| formula | theory | remark | hole barrier from the first layer into the second [eV] |
|---|---|---|---|
| SrGeO3/SrSn0.75Ti0.25O3 heterojunction, pseudomorphic on BaTiO3(001) | an ML model of a dielectric-dependent hybrid with spin–orbit coupling | this method failed a lab check | 0.57 |
| β-(Al0.75In0.25)2O3/β-(Al0.25Ga0.75)2O3 heterojunction, pseudomorphic on β-AlGaO3(−201) | an ML model of a dielectric-dependent hybrid with spin–orbit coupling | this method failed a lab check | 0.06 |